Machine-learning estimates, not calculations

crystal, symmetry, system, theory, remark, result
4H-carborundum, "P63mc, hexagonal", pair made of an interstitial manganese atom and a selenium-for-silicon substitution, estimated DFT-HSE06, shallow levels aren't counted, transition level ε(0/−1) measured from the VBM 3.1 eV
aluminium nitride (AlN), -, pair made of a zinc-for-aluminum substitution and a niobium-for-aluminum substitution, ML-estimated DFT-HSE06, shallow levels aren't counted, transition level ε(0/−1) measured from the VBM 4.42 eV
HfO2, Pca21, Ag on Hf's site next to Be on Hf's site, ML-DFT-HSE06, shallow levels aren't counted, transition level ε(−4/−5) measured from the VBM 2.44 eV
α-Al2O3, R-3c, Cu on Al's site next to Ni on Al's site, ML-predicted DFT-HSE06, shallow levels aren't counted, transition level ε(−1/−2) measured from the VBM 2.57 eV